Estimated by a model fitted to DFT

A Si–Ti defect pair (Si_Ga–Ti_Ga) in wurtzite GaN (P6₃mc, No. 186) was studied in ML-HSE, where its pairing energy (isolated defects minus complex) for neutral defects equals 0.08 eV.